## amorphous Si0.62Al0.22Sr0.16O1.195N0.357
ML-r2SCAN meta-GGA results
remark: a learned potential made the glass
predicted bandgap with tail states: 3.62 eV

## amorphous Ge17Sb17Te6Se60
ML-HSE06 hybrid DFT results
remark: a learned potential made the glass
predicted bandgap without tail states: 2.11 eV